Surrogate-model predictions for possibly hypothetical materials

According to ML-r²SCAN, SrYAg (space group C2/m) has a B0 of 30 GPa. According to ML-r2SCAN+D4, VO(AsO4) (space group P4/n) has a B0 of 48 GPa. According to ML-r²SCAN, Ti6Ga3Al (space group P21/m) has a B0 of 119 GPa. At the ML-r²SCAN level, CrB5 (space group P-6m2) shows a B0 of 263 GPa.